## Fm-3m Au(110) on F-43m HoNiSb(100)
ML-r2SCAN+rVV10 with HSE06 band edges results
remark: this method failed a lab check; 4f levels left out
n-type SBH: 0.25 eV

## P-4m2 AlInP2(100) [zincblende (110)] on C2/c BiVO4(11-1)
ML-r2SCAN+rVV10 with HSE06 band edges results
valence band offset (AlInP2 relative to BiVO4): 1.80 eV

## Cs2SrV2O7 (C2/c, No. 15)
ML-r²SCAN results
bulk modulus B_0: 35.5 GPa

## Hf2Ga3/ZnO(000-1)
ML-r2SCAN with HSE06 band edges results
remark: this method failed a lab check
n-type SBH: 0.12 eV

## DyCr2GaO8 (Pnma), (121) surface
ML-r2SCAN+U results
surface energy γ: 0.69 J m-2

## AuGaO2 (R-3m, No. 166), F dopant on an O site
ML-HSE06 results
remark: further charges may be stable
transition level ε(+/0) measured from the VBM: 1.11 eV

## LaAuGa2 (Cmcm, No. 63)
ML-r²SCAN results
formation energy from the elements: -0.75 eV per atom

## Sc2Al6Zn16Si7Pd4 (Ima2)
ML-r2SCAN, quasi-harmonic to first order results
direction-averaged linear expansion coefficient α_L(300 K) computed with the r2SCAN functional: 14.9 10⁻⁶/K